# Values estimated by a neural network for materials that may not exist (not simulated directly)

Cr2Ge in C2/m by ML-r²SCAN => bulk modulus 86 GPa
SrAuIn in Pnma, #62 by ML-r2SCAN+rVV10 => bulk modulus 58 GPa